Estimated by a model fitted to DFT

According to estimated r2SCAN+rVV10, Pt(111) on MgO(001) (remark: this method failed a lab check: a work of adhesion's change between two substrates) has a work of separation of 1.1 J m⁻².
At the estimated r2SCAN+rVV10 level, the Fm-3m LaTe(100)/P2_13 RuSi(110) interface (remark: this method failed a lab check: work of separation) shows a work of separation of 2.1 J m⁻².